Properties predicted by machine learning for real and hypothetical materials (not calculations).

[ML-r²SCAN] monoclinic Mn6AlGaSb10Ru2 (space group #9): plasma frequency = 1.58 eV
[ML-r²SCAN] NbFe8Co27Pt2 (space group Fmm2): plasma frequency = 4.06 eV
[ML-r²SCAN] orthorhombic rhodium indium germanide (Rh3In3Ge) (space group #71): plasma frequency = 4.57 eV
[ML-r²SCAN] LuIn3GaGeMo (space group Pnma): plasma frequency = 3.44 eV
[ML-r²SCAN+rVV10] monoclinic thallium bismuth chromium telluride (Tl3Bi2CrTe6) (space group #12): plasma frequency = 0.77 eV
[ML-r²SCAN] rhombohedral V2Ti30Zr6Si38Te3 (space group #166): plasma frequency = 2.07 eV
[ML-r²SCAN] orthorhombic Sr3Cu3Zn intermetallic (space group #63): plasma frequency = 3.02 eV
[ML-r²SCAN] cubic Rh3CoGa3Mn2Zr3 (space group #216): plasma frequency = 2.29 eV